Estimates for ideal, clean interfaces

According to estimated r2SCAN+rVV10, I-42d CdGeAs2(110) on R-3m NaInSe2(11-20) has a work of interfacial separation of 0.92 J m⁻².
At the estimated r2SCAN+rVV10 level, a SnS2(0001) (P-3m1)/PbTe(110) (Fm-3m) stack shows a work of interfacial separation of 0.36 J m⁻².
At the estimated r2SCAN+rVV10 level, Fm-3m ThGe(100) on Im-3 IrAs3(100) (remark: this method failed a lab check: work of separation) shows a work of interfacial separation of 1.93 J m⁻².
According to estimated r2SCAN+rVV10, the Si-terminated La2SiO5(010) (X1 oxyorthosilicate type)–Li(110) interface (remark: this method failed a lab check: a work of adhesion's change between two substrates) has a work of separation (WoS) of 1.03 J m⁻².
According to estimated r2SCAN+rVV10, a ZrGe2(001) (Cmcm)/CaGa2As2(10-14) (R-3m) stack (remark: this method failed a lab check: work of separation) has a work of interfacial separation of 1.01 J m⁻².
According to estimated r2SCAN+rVV10, a CeO2(111) (Fm-3m)/BN(0001) (P63/mmc) stack has a work of interfacial separation of 0.37 J m⁻².
According to estimated r2SCAN+rVV10, I4/mmm TiAl3(101) on Pm-3m LaZn(100) has a work of interfacial separation of 2.94 J m⁻².
At the estimated r2SCAN+rVV10 level, a KMgH3(100) (Pm-3m)/NiO(100) (Fm-3m) stack shows a work of interfacial separation of 0.54 J m⁻².
At the estimated r2SCAN+rVV10 level, a Ni3C(01-12) (R-3c)/Nb(110) (Im-3m) stack shows a work of interfacial separation of 4.49 J m⁻².
According to estimated r2SCAN+rVV10, a ThCl4(100) (I41/amd)/Se(10-10) (P3121) stack has a work of interfacial separation of 0.16 J m⁻².
According to estimated r2SCAN+rVV10, a ZrN(100) (Fm-3m)/Cu6Sn5(110) (C2/c) stack has a work of interfacial separation of 1.61 J m⁻².
At the estimated r2SCAN+rVV10 level, Fm-3m Pd(100) on Fm-3m Al(100) shows a work of interfacial separation of 5.56 J m⁻².
According to estimated r2SCAN+rVV10, a NbTe2(10-1) (C2/m)/Hf(10-10) (P63/mmc) stack has a work of interfacial separation of 1.84 J m⁻².
At the estimated r2SCAN+rVV10 level, a FeB(210) (Pnma)/BaZrN2(001) (P4/nmm) stack (remark: this method failed a lab check: work of separation) shows a work of interfacial separation of 1.04 J m⁻².
According to estimated r2SCAN+rVV10, P4/mmm FePt(101) on Ccce AuSn4(010) has a work of interfacial separation of 2.44 J m⁻².
According to estimated r2SCAN+rVV10, a TiAl3(101) (I4/mmm)/MnAl(001) (P4/mmm) stack has a work of interfacial separation of 3.72 J m⁻².